# Properties predicted by machine learning for known or invented materials

Si₁₋ₓGeₓ (x = 0.90625)/Si₀.₃₇₅Ge₀.₅Sn₀.₁₂₅ heterojunction (substrate: Si₀.₅Ge₀.₅(001)) / ML-HSE06 with spin–orbit coupling (remark: this method failed a lab check) / conduction band offset E_c(second layer) − E_c(first layer) -0.2 eV